Estimates for ideal, clean interfaces

| Compound | Theory | Work of separation [J/m²] |
|---|---|---|
| Cu₃Al(001)/Hf(101̄0) junction | ML-estimated r2SCAN+rVV10 | 3.5 |
| InSb(100)/ScPdSb(100) junction | ML-estimated r2SCAN+rVV10 | 1.8 |